{"compound": "Sb2Se2S", "space_group": "R3m", "method": "ML-HSE06 hybrid DFT", "ε∞": 19.2}
{"compound": "orthorhombic AuHfNaO3", "space_group": "Imma, No. 74", "method": "ML-HSE06 hybrid DFT", "ε∞": 4.33}
{"compound": "rhombohedral CaCdGe4O12Sr2", "space_group": "R3, No. 146", "method": "ML-HSE06 hybrid DFT", "ε∞": 3.23}
{"compound": "monoclinic La3O7Sb", "space_group": "Cm, No. 8", "method": "ML-HSE06 hybrid DFT", "ε∞": 3.86}
{"compound": "trigonal CdO8Ra3Si2", "space_group": "P-3m1, No. 164", "method": "ML-r2SCAN meta-GGA", "ε∞": 3.43}
{"compound": "rhombohedral CaN2Zr", "space_group": "R-3m, No. 166", "method": "ML-r2SCAN meta-GGA", "ε∞": 8.5}
{"compound": "monoclinic caesium diuranate", "space_group": "C2/m, No. 12", "method": "ML-r2SCAN meta-GGA", "ε∞": 3.76}
{"compound": "triclinic As3I5Tl2Zn4", "space_group": "P-1, No. 2", "method": "ML-r2SCAN meta-GGA", "electronic contribution to the dielectric constant from r2SCAN": 6.55}
{"compound": "monoclinic Al2GaO15P3S3", "space_group": "P21/m, No. 11", "method": "ML-r2SCAN+U and HSE06", "ε∞": 2.68}
{"compound": "Li2MnHfO4", "space_group": "I-4m2", "method": "ML-HSE06 hybrid DFT", "ε∞": 3.99}
{"compound": "Li5W3O11(OH)", "space_group": "Pbca", "method": "ML-r2SCANh", "ε∞": 2.65}
{"compound": "monoclinic double perovskite HfLa2MgO6", "method": "ML-r2SCAN meta-GGA", "ε∞": 4.34}
{"compound": "cubic AlAs3La2", "space_group": "I-43m, No. 217", "method": "ML-r2SCAN meta-GGA", "ε∞": 14.5}
{"compound": "monoclinic Be10Ca4MgN10", "space_group": "C2/m, No. 12", "method": "ML-r2SCAN meta-GGA", "electronic contribution to the dielectric constant from r2SCAN": 4.71}
{"compound": "monoclinic C10H24BrN2KO5", "space_group": "C2, No. 5", "method": "ML-HSE06 hybrid DFT", "ε∞": 2.39}
{"compound": "orthorhombic AsHO5TiZn", "space_group": "P212121, No. 19", "method": "ML-r2SCAN meta-GGA", "ε∞": 3.92}
{"compound": "orthorhombic cobalt(III) phosphate", "space_group": "C2221, No. 20", "method": "ML-PBE0", "ε∞": 3.01}
{"compound": "monoclinic O4PdSm2", "space_group": "P21/c, No. 14", "method": "ML-r2SCAN meta-GGA", "electronic contribution to the dielectric constant from r2SCAN": 5.65}
{"compound": "RaGeTeSe", "space_group": "Pbcn", "method": "ML-r2SCAN and r2SCAN+rVV10", "ε∞": 7.83}
{"compound": "trigonal Li2O6SnTe", "space_group": "P-31c, No. 163", "method": "ML-r2SCAN meta-GGA", "electronic contribution to the dielectric constant from r2SCAN": 3.40}
{"compound": "triclinic BeCl3CsO6", "space_group": "P-1, No. 2", "method": "ML-HSE06 hybrid DFT", "ε∞": 2.42}
{"compound": "Si2SnGe3O12", "space_group": "R32", "method": "ML-HSE06 hybrid DFT", "ε∞": 2.75}
{"compound": "AgAuF5", "space_group": "P-1", "method": "ML-HSE06 hybrid DFT", "ε∞": 3.45}
{"compound": "YInO3", "space_group": "Pna21", "method": "ML-r2SCAN meta-GGA", "electronic contribution to the dielectric constant from r2SCAN": 4.16}
{"compound": "Cs2SnSi", "space_group": "I-42d", "method": "ML-r2SCAN meta-GGA", "electronic contribution to the dielectric constant from r2SCAN": 7.04}
{"compound": "monoclinic BaLaS2Se2Y", "space_group": "C2/c, No. 15", "method": "ML-r2SCAN meta-GGA", "electronic contribution to the dielectric constant from r2SCAN": 5.53}
{"compound": "BaSiTeO6", "space_group": "P312", "method": "ML-r2SCAN meta-GGA", "electronic contribution to the dielectric constant from r2SCAN": 3.15}
{"compound": "Ca3Ge2F4", "space_group": "P21/c", "method": "ML-r2SCAN meta-GGA", "ε∞": 6.80}
{"compound": "monoclinic La4O8SSe3Ti3", "space_group": "C2, No. 5", "method": "ML-r2SCAN meta-GGA", "electronic contribution to the dielectric constant from r2SCAN": 6.93}
{"compound": "rhombohedral Bi2STe2", "space_group": "R-3m, No. 166", "method": "ML-r2SCAN meta-GGA", "electronic contribution to the dielectric constant from r2SCAN": 18.2}
{"compound": "orthorhombic CdSb4Se8Zn", "space_group": "Pnma, No. 62", "method": "ML-HSE06, on the structure from r2SCAN+rVV10", "ε∞ (HSE06)": 11.0}
{"compound": "Ca5Pb3Zr8O24", "space_group": "R3", "method": "ML-r2SCAN and HSE06", "ε∞": 4.37}